Estimates from a network trained on simulations for real and hypothetical materials (not calculations):

When a-In0.24Ge0.16Se0.46S0.14 is calculated with ML-r²SCAN (remark: a learned potential made the glass), the ε(0) is 15.1.
We ran ML-r²SCAN on a-Sn0.4Ga0.13Se0.47 (remark: a learned potential made the glass) and found that its ε(0) is 26.6.
We ran ML-r²SCAN on a-Ge0.36Te0.31S0.33 (remark: a learned potential made the glass) and found that its ε(0) is 15.0.
When amorphous aluminum zirconium hafnium yttrium oxynitride (Zr/(Al+Zr+Hf+Y) = 0.26, Hf/(Al+Zr+Hf+Y) = 0.1, Y/(Al+Zr+Hf+Y) = 0.05, N/(N+O) = 0.35) is calculated with ML-r²SCAN (remark: a learned potential made the glass), the ε(0) is 15.8.
When a-Si0.59Ca0.17Al0.13La0.11O1.71 is calculated with ML-r²SCAN (remark: a learned potential made the glass), the ε(0) is 7.9.
When amorphous K77Ge14P5Si4 oxide is calculated with ML-r²SCAN (remark: a learned potential made the glass), the ε(0) is 8.8.
When a-Al0.52Hf0.24Zr0.17La0.07O1.7 is calculated with ML-r²SCAN (remark: a learned potential made the glass), the ε(0) is 15.0.
When a-Ge0.09As0.35Se0.56 is calculated with ML-r²SCAN (remark: a learned potential made the glass), the ε(0) is 10.3.
We ran ML-r²SCAN on amorphous Ba49In28Zn15Ge8 oxide (remark: a learned potential made the glass) and found that its ε(0) is 14.8.
When amorphous As24Ge21S55 is calculated with ML-r²SCAN (remark: a learned potential made the glass), the ε(0) is 8.3.
When amorphous In51Zn32Sn17 oxide is calculated with ML-r²SCAN (remark: a learned potential made the glass), the ε(0) is 15.4.
We ran ML-r²SCAN on a-Mg0.57Al0.23In0.2O1.22 (remark: a learned potential made the glass) and found that its ε(0) is 11.0.
We ran ML-r²SCAN on amorphous Si67Hf33 oxide (remark: a learned potential made the glass) and found that its ε(0) is 6.68.
We ran ML-r²SCAN on a-Hf0.69Ta0.31O2.16 (remark: a learned potential made the glass) and found that its ε(0) is 19.1.
We ran ML-r²SCAN on amorphous B59Si37Mg4 oxynitride with 50% N (remark: a learned potential made the glass) and found that its ε(0) is 5.11.
We ran ML-r²SCAN on a-As0.27Sb0.3Te0.43 (remark: a learned potential made the glass) and found that its ε(0) is 38.3.
When a-In0.09Te0.57Se0.34 is calculated with ML-r²SCAN (remark: a learned potential made the glass), the ε(0) is 29.8.
When a-Si0.54B0.33Y0.13O1.77 is calculated with ML-r²SCAN (remark: a learned potential made the glass), the ε(0) is 5.22.
We ran ML-r²SCAN on amorphous In66La24Ti10 oxide (remark: a learned potential made the glass) and found that its ε(0) is 19.3.
We ran ML-r²SCAN on amorphous Si80Al13B7 oxynitride with 50% N (remark: a learned potential made the glass) and found that its ε(0) is 6.50.
When a-Al0.15As0.38S0.47 is calculated with ML-r²SCAN (remark: a learned potential made the glass), the ε(0) is 10.5.
When a-Sn0.58Zr0.23Hf0.12In0.07O1.97 is calculated with ML-r²SCAN (remark: a learned potential made the glass), the ε(0) is 16.7.
We ran ML-r²SCAN on a-Nb0.66W0.14Ge0.1Si0.1O2.47 (remark: a learned potential made the glass) and found that its ε(0) is 15.1.
When a-Y0.59Ta0.26Al0.13Sr0.02O1.75 is calculated with ML-r²SCAN (remark: a learned potential made the glass), the ε(0) is 18.2.
When a-Sn0.15Ge0.79Te0.06 is calculated with ML-r²SCAN (remark: a learned potential made the glass), the ε(0) is 28.6.
We ran ML-r²SCAN on a-Ti0.31Hf0.28Al0.21La0.2O1.8 (remark: a learned potential made the glass) and found that its ε(0) is 20.2.
When a-Li0.58Ta0.38Al0.04O1.3 is calculated with ML-r²SCAN (remark: a learned potential made the glass), the ε(0) is 14.3.
We ran ML-r²SCAN on a-Hf0.55Al0.29Si0.16O1.86 (remark: a learned potential made the glass) and found that its ε(0) is 13.1.
When amorphous silicon-nitrogen-hydrogen (23 at.% Si, 29 at.% N and 48 at.% H, 1.779 g/cm3) is calculated with ML-r²SCAN (remark: a learned potential made the glass), the ε(0) is 4.63.
We ran ML-r²SCAN on a-In0.49Ge0.42Ba0.09O1.67 (remark: a learned potential made the glass) and found that its ε(0) is 12.4.
When a-Sn0.28Al0.26In0.25Ga0.21O1.64 is calculated with ML-r²SCAN (remark: a learned potential made the glass), the ε(0) is 12.9.
We ran ML-r²SCAN on a-Al0.72In0.28O1.5 (remark: a learned potential made the glass) and found that its ε(0) is 10.5.